Rough figures, taken from calculations and perturbed at random.

Q: What is the approximate r2SCAN+rVV10 with HSE06 band edges conduction band offset ΔE$_c$ (positive if lower in the bottom layer) for a PtTe$_2$/GaS van der Waals heterostructure? A: 0.00 eV.
Estimated interface segregation energy E$_{seg}$ with respect to bulk Si for substitutional Zn on Ge or Si sites at the Si$_{0.5}$Ge$_{0.5}$/Si(111) interface (1.95×10¹⁴ cm⁻²) (remark: the alloy is an ordered stand-in) (approximate HSE06): -0.52 eV.
The approximate r2SCAN impurity-vacancy binding energy (positive for attraction) for the In–vacancy pair moving on the Cu sublattice in fcc copper (Fm-3m) is 0.36 eV.
The approximate HSE06 functional places the pair binding energy (isolated defects minus complex) for Ta$_\text{Hf}$ (q = -4) + Y$_\text{Hf}$ (q = -1) ⇌ (Ta$_\text{Hf}$–Y$_\text{Hf}$) (q = -5) for the Y$_\text{Hf}$–Ta$_\text{Hf}$ pair in HfO$_2$ (hafnium(IV) oxide) (Pca2$_1$) (remark: some electrons of Ta_Hf–Y_Hf(-5) may be the host's own; Ta_Hf–Y_Hf(-5) may not be converged; some electrons of Ta_Hf(-4) may be the host's own) at about -0.35 eV.
[approximate HSE06 + SOC] The valence band offset ΔE$_v$ (positive if lower in the second layer) for the junction between InGaAs (37.5% In) and In$_{0.125}$Al$_{0.875}$As$_{0.6875}$Sb$_{0.3125}$ (substrate: InP(001)) is -0.10 eV.
With the approximate r2SCAN functional, the three-dimensional migration energy for vanadium migration by the vacancy mechanism in TiN (Fm-3m, rock-salt, on Ti's site, paired with a vacancy of Ti) works out to 3.6 eV.
Approximate HSE06 metastable (-/0) level's depth below the conduction band minimum for the Ti$_\text{Al}$–Ge$_\text{Al}$ pair in wurtzite aluminium nitride (P6$_3$mc): about 0.60 eV.
We report the approximate HSE06 three-dimensional migration energy for N hopping between interstitial positions in bixbyite scandium sesquioxide (Ia-3, q = -3) (remark: In r2SCAN a form with the displaced host atom further from the guest, or the host further rearranged, lies up to 0.3 eV below the lowest compact form) as 2.17 eV.
Approximate r2SCAN ideal work of separation with unrelaxed surfaces for Zr$_3$Mo/a-HfO$_2$ (remark: a learned potential made the glass): about 3.8 J/m^2.
